We used a machine-learned model to estimate what the named method would give for every value below; these are not calculations or measurements. Some random noise has been added.

With ML-estimated HSE06 hybrid DFT, the sequential binding energy (energy with which the preformed neutral cluster holds one further neutral interstitial) for the Ta_i defect trapped by a cluster of one S substituted next to a vacancy in diamond cubic Si (Fd-3m) is 3.4 eV.
For the binding energy of the complex for neutral pair from neutral constituents (energy cost of separating the pair) of the Pd interstitial next to the Zn interstitial in elemental silicon, ML-estimated HSE06 hybrid DFT yields 1.0 eV.
[ML-estimated HSE06 hybrid DFT] The sequential binding energy (energy with which the preformed neutral cluster holds one further neutral interstitial) for an interstitial Al atom trapped by a vacant site bordered by three Zn in substitutional positions in Si is 3.6 eV.
Note that the ML-estimated HSE06 hybrid DFT stepwise interstitial binding energy for diamond-cubic Ge (Fd-3m) containing one F atom in an interstitial position attached to a dopant-vacancy complex of composition Sb4V (remark: all defects neutral) is 1.4 eV.
ML-estimated HSE06 hybrid DFT trapping energy (energy released when the neutral cluster binds one more neutral interstitial) for the complex formed when one Cr atom in an interstitial position joins the P3V cluster in elemental silicon: 2.8 eV.
The ML-estimated HSE06 hybrid DFT prediction for the binding energy (positive if they attract) (between neutral defects) of a substitutional iron atom paired with a substitutional nitrogen atom (Fe$_{\mathrm{Ge}}$–N$_{\mathrm{Ge}}$) in diamond-cubic germanium (Fd$\bar{3}$m) is 1.9 eV.
For reference, the ML-estimated HSE06 hybrid DFT binding energy of the complex (energy released on pairing) for neutral pair from neutral constituents for H on Ge's site next to interstitial Fe in zinc-blende SiGe (F-43m, an ordered alloy) is 3.3 eV.
For O on Ge's site next to Zn on Ge's site in zinc-blende SiGe (F-43m, an ordered alloy), ML-estimated HSE06 hybrid DFT gives the pairing energy (neutral defects, energy cost of separating the pair) as about 0.91 eV.
The binding energy (positive if they attract) (between neutral defects) obtained with ML-estimated HSE06 hybrid DFT for a complex of a copper substitutional and a germanium substitutional in Si (elemental silicon) is 0.19 eV.
For Ga on Ge's site next to interstitial Li in diamond-cubic Ge (Fd-3m), we find the ML-estimated HSE06 hybrid DFT binding energy of the complex for neutral defects (energy cost of separating the pair) to be 1.4 eV.
Using ML-estimated HSE06 hybrid DFT, we find that the E_bind (neutral defects, positive means attraction) for the Se_Ge–Mnᵢ complex in zinc blende SiGe (ordered alloy) is 0.6 eV.
For reference, the ML-estimated HSE06 hybrid DFT binding energy for neutral pair from neutral constituents (positive means attraction) for the barium-barium pair (Ba_Si–Ba_Si) in silicon-I is 2.24 eV.
In this work, the binding energy (neutral pair from neutral constituents, positive means attraction) for the complex formed by N at an interstitial site and Fe at an interstitial site in Ge at the ML-estimated HSE06 hybrid DFT level is 2.0 eV.
The ML-estimated HSE06 hybrid DFT prediction for the incremental binding energy (separate cluster and interstitial minus the combined complex, all neutral) of the complex formed when one Pt atom in an interstitial position joins the dopant-decorated vacancy Sb2V in diamond cubic Si (Fd-3m) is 3.3 eV.
The binding energy Eb (neutral pair from neutral constituents, positive if bound) that ML-estimated HSE06 hybrid DFT assigns to a vacancy of Si next to Pt on Si's site in zinc-blende SiGe (F-43m, an ordered alloy) is 2.18 eV.
At the ML-estimated HSE06 hybrid DFT level, the pair binding energy for neutral defects (positive = bound) for a defect pair of a vanadium interstitial and beryllium substituting for germanium in zinc blende SiGe (alloy with ordered site occupancy) is 2.2 eV.
The ML-estimated HSE06 hybrid DFT capture energy (drop in energy on adding one neutral interstitial to the neutral cluster) for an extra vanadium atom between lattice sites trapped by a cluster of one S substituted next to a vacancy in diamond cubic Si is about 2.5 eV.
We consider chromium at an interstitial site paired with niobium at an interstitial site (Cr(i)–Nb(i)) in zincblende Si0.5Ge0.5 (F-43m, long-range-ordered alloy), for which the ML-estimated HSE06 hybrid DFT pairing energy (positive if bound) for neutral defects is 0.8 eV.
